compound & space group & method & result \\
\hline
amorphous SiTaTiO$_x$ (Si:Ta:Ti = 79:16:5) & - & an ML model of a learned potential & mass density ρ_m 3.0 g cm⁻³ \\
zirconium monosilicide (001) & Pnma & ML-r²SCAN & vacuum work function 3.6 eV \\